compound  method  remark  effective workfunction Φ_eff [eV]
film of crystalline RuW on a-HfO2  ML-r²SCAN  a learned potential made the glass; this method failed a lab check  4.22
Bi3Pt on amorphous Al2O3  ML-r²SCAN  a learned potential made the glass; this method failed a lab check  4.27
crystalline Mn3ZrN4 on amorphous HfO2 with 7 O/nm² between them  ML-r²SCAN  a learned potential made the glass; this method failed a lab check  4.90
film of Au3Co on a-HfO2  ML-r²SCAN  a learned potential made the glass; this method failed a lab check  4.72
film of HfSi on a-Al2O3, with 7 O/nm² at the interface  ML-r²SCAN  a learned potential made the glass; this method failed a lab check  4.08
Pt3Ni on amorphous Al2O3 with 7 O/nm² between them  ML-r²SCAN  a learned potential made the glass; this method failed a lab check  6.47
film of largely disordered Cd3Al on a-HfSiO4, with 2 O/nm² at the interface  ML-r²SCAN  a learned potential made the glass; this method failed a lab check  4.38
CrRh on amorphous SiO2  ML-r²SCAN  a learned potential made the glass; this method failed a lab check  4.38
film of Ta3Al on a-ZrO2, with 2 O/nm² at the interface  ML-r²SCAN  a learned potential made the glass; this method failed a lab check  3.86
film of Zr3Ag on a-ZrO2  ML-r²SCAN  a learned potential made the glass; this method failed a lab check  3.71
film of crystalline ScVN2 on a-Al2O3  ML-r²SCAN  a learned potential made the glass; this method failed a lab check  3.59
crystalline WZrN2 on amorphous ZrO2  ML-r²SCAN  a learned potential made the glass; this method failed a lab check  4.16